A fitted model's guesses for real and hypothetical materials (not first-principles results)

Compound & Space group & Method & Result \\
\hline
triclinic Ba$_{3}$YTiV$_{2}$BiO$_{14}$ & P1, no. 1 & ML-r2SCAN and PBEsol+U & electronic dielectric constant 4.4 \\
Se in Ag at 900 K & - & ML-DFT-r2SCAN & segregation free energy at grain boundaries (ΔF$_{seg}$) -0.3 eV \\